Estimated by a model fitted to DFT

When a nearest-neighbor pair of interstitial H and a Cl interstitial in α-Al2O3 is calculated with ML-HSE06, the binding energy (positive if they attract) (Fermi level at the conduction band's bottom) is 0.16 eV.

We ran ML-predicted HSE06 on the nearest-neighbour pair of Ti at a site normally held by C and a single In atom replacing C in diamond and found that its association energy for In_C(-1) + Ti_C(0) → In_C–Ti_C(-1) is -0.33 eV.

We ran ML-predicted HSE06 on the Li-on-Hf substitution as a nearest neighbour of one Zr atom in place of a host Hf atom in ferroelectric orthorhombic HfO2 and found that its binding energy evaluated at the conduction band's bottom is -0.31 eV.

We ran estimated HSE06 on a nearest-neighbor pair of B in place of one C atom and Au in place of one Si atom in 4H-SiC and found that its complex binding energy for total charge 0 is 1.8 eV.

We ran ML-HSE06 on a complex of a vacancy on the Ga site and a Li interstitial in wurtzite GaN and found that its binding energy (positive if they attract) (between neutral defects) is 3.62 eV.

We ran estimated HSE06 on one Be atom in place of a host In atom adjacent to F at an interstitial site in zinc-blende InP and found that its pair binding energy (Be_In(-1) + F_i(0) → Be_In–F_i(-1)) is 0.41 eV.

When interstitial Be next to a Cr_i interstitial in zinc-blende GaP is calculated with ML-HSE06, the energy gain upon Be_i(0) + Cr_i(+1) → Be_i–Cr_i(+1) is 0.87 eV.

We ran estimated HSE06 on the Ag_Al-Cl_N pair in wurtzite AlN and found that its stabilization energy of the pair in Ag_Al(0) + Cl_N(+2) → Ag_Al–Cl_N(+2) is 0.94 eV.

We ran ML-predicted HSE06 on a calcium atom occupying an indium site paired with a Hf_In substitution in bixbyite In2O3 and found that its complex binding energy for total charge +1 is 0.25 eV.

We ran ML-estimated HSE06 on P substituting for Hf beside F replacing an O atom in Hf0.5Zr0.5O2 in hafnia's polar orthorhombic form, with Hf and Zr in alternate (001) planes and found that its charge-neutral pair binding energy is 1.82 eV.

We ran ML-estimated DFT-HSE06 on a vanadium interstitial paired with the Si self-interstitial in diamond cubic silicon [Fd-3m, #227] and found that its complex binding energy (isolated defects minus complex) for Siᵢ⁰ + vanadiumᵢ⁺ ⇌ (Siᵢ-vanadiumᵢ)⁺ is 2.25 eV.

We ran surrogate HSE06 on C on O's site next to interstitial N in β-Ga2O3 and found that its complex binding energy for total charge +1 is 2.32 eV.

We ran surrogate HSE06 on the 1NN complex of an extra Zn atom between lattice sites with interstitial Cl in wurtzite ZnO and found that its neutral complex dissociation energy is -0.12 eV.

When a single As atom replacing Zr as a nearest neighbour of substitutional Nb on the Zr site in monoclinic ZrO2 is calculated with ML-estimated HSE06, the binding energy (positive if they attract) (between neutral defects) is 1.27 eV.

When the Al_In-Fe_i pair in CuAu-I ordered InGaAs2 (an ordered alloy) is calculated with ML-predicted HSE06, the binding energy (Fermi level at mid-gap) is 0.09 eV.

When a vanadium interstitial complexed with Si-site Ga in low quartz (SiO2) is calculated with ML-predicted DFT-HSE06, the complex binding energy for Ga(Si)′ + vanadium(i)^× → (Ga(Si)-vanadium(i))′ (positive means attraction) is 0.49 eV.

We ran ML-HSE06 on calcium in place of one gallium atom paired with yttrium replacing a gallium atom in zinc-blende GaSb [F-43m] and found that its binding energy (Fermi level at the conduction band's bottom) is -0.07 eV.

We ran surrogate HSE06 on the 1NN complex of Ta occupying one W site with substitutional Ti on the W site in tungstenite (WS2) [P63/mmc] and found that its association energy for Ta_W(-1) + Ti_W(-1) → Ta_W–Ti_W(-2) is -0.57 eV.

When one Al atom in place of a host Ti atom in the first coordination shell of a single W atom replacing Ti in rutile (TiO2) is calculated with ML-predicted HSE06, the binding energy in the neutral charge state is 2.9 eV.

We ran ML-estimated HSE06 on a F interstitial beside a Nb_W substitution in bulk 2H-WSe2 and found that its binding energy (positive if they attract) (Nb_W(-1) + F_i(-1) + h⁺ → Nb_W–F_i(-1)) is 0.01 eV.

We ran surrogate HSE06 on Mo on B's site next to a vacancy of B in c-BN and found that its binding energy (positive if they attract) (Fermi level at mid-gap) is 3.95 eV.

When the Ag_Zn-Ni_i pair in cubic ZnSe is calculated with ML-HSE06, the binding energy (positive if they attract) (Ag_Zn(-1) + Ni_i(0) → Ag_Zn–Ni_i(-1)) is 0.27 eV.

We ran surrogate HSE06 on an Ag_Al substitution paired with chlorine replacing an arsenic atom in zinc-blende AlAs [F-43m] and found that its pair binding energy at total charge -1 is 1.55 eV.

When Na in place of one Hf atom beside N in place of one O atom in HfSiO4 [I41/amd] is calculated with surrogate HSE06, the binding energy (positive if they attract) (Fermi level at mid-gap) is -0.89 eV.